Estimates from a network trained on simulations for materials that may not exist

formula  symmetry  functional  stiffness coefficient c33 [GPa]
ZnNiSn₂  P4/mmm, No. 123  ML-DFT-r2SCAN  124
FeGaSc₄SiO₂  C222, No. 21  ML-DFT-r2SCAN  196
Sc4MoAl3  I4/mmm  ML-DFT-r2SCAN  131
In₃Ir₂  Immm, No. 71  ML-DFT-r2SCAN  225
C₄H₉I₂NAl₂Pb₂  P-1, No. 2  ML-r2SCAN+rVV10  21
GaInY  Pnma, No. 62  ML-DFT-r2SCAN  126
Zn₂Pd₄ZrSn  P4/mmm, No. 123  ML-DFT-r2SCAN  170
Rh₄In₅V₄Nb₂Ca  Pmn2₁, No. 31  ML-DFT-r2SCAN  190
Zn₂Ca₂O₂TeSe  P3m1, No. 156  ML-DFT-r2SCAN  99
Au₁₆SnSr  P-6m2, No. 187  ML-DFT-r2SCAN  149
Mg₄PtIr₃  P4/mmm, No. 123  ML-DFT-r2SCAN  221
SrZrV2SiO10  C2/m  ML-DFT-r2SCAN  110